Surrogate-model predictions

| Crystal | Method | Remark | Ideal work of separation [J/m^2] |
|---|---|---|---|
| cubic TbTe(100) on an orthorhombic BiF3(010) substrate | ML-predicted r2SCAN+rVV10 | this method failed a lab check: work of separation | 1.24 |
| cubic Si(100) on a trigonal Ce2N2Se(01-11) substrate | ML-predicted r2SCAN+rVV10 | - | 1.89 |
| I41/amd Sn(110) on Ibam Ti6Ge5(010) | ML-predicted r2SCAN+rVV10 | - | 2.06 |
| cubic DyH2(111) on a cubic ScS(100) substrate | ML-predicted r2SCAN+rVV10 | - | 0.96 |
| orthorhombic NbB(010) on a cubic ScPdSb(100) substrate | ML-predicted r2SCAN+rVV10 | this method failed a lab check: work of separation | 2.82 |
| cubic Pb(111) on a tetragonal Ba2Nb5O9(001) substrate | ML-predicted r2SCAN+rVV10 | - | 0.86 |
| cubic LaBi(100) on a monoclinic TiS3(001) substrate | ML-predicted r2SCAN+rVV10 | this method failed a lab check: work of separation | 0.77 |
| tetragonal HfSiS(001) on an orthorhombic IrSi(011) substrate | ML-predicted r2SCAN+rVV10 | - | 0.95 |
| cubic ErAs(100) on a tetragonal CdAs2(100) substrate | ML-predicted r2SCAN+rVV10 | this method failed a lab check: work of separation | 0.79 |
| tetragonal TaRu(101) on a tetragonal ZnSb2O6(100) substrate | ML-predicted r2SCAN+rVV10 | this method failed a lab check: work of separation | 4.45 |
| Pm-3m MgPd(110) on C2/c SrGa4O7(001) | ML-predicted r2SCAN+rVV10 | this method failed a lab check: work of separation | 1.66 |
| tetragonal Gd2BiO2(001) on a cubic Cr(110) substrate | ML-predicted r2SCAN+rVV10 | - | 2.7 |
| hexagonal Zr2InN(10-10) on a cubic CoSi2(111) substrate | ML-predicted r2SCAN+rVV10 | - | 2.18 |
| hexagonal TaSi2(0001) on a cubic HfRu(111) substrate | ML-predicted r2SCAN+rVV10 | - | 5.06 |
| Pm-3m Pd3Sn(100) on Fm-3m Co2FeAl(111) | ML-predicted r2SCAN+rVV10 | - | 3.46 |
| film of Ta(110) on B-terminated MoB2(0001) (rhombohedral MoB2 type) | ML-predicted r2SCAN+rVV10 | this method has passed no lab check, and failed one on pairs that react | 6.12 |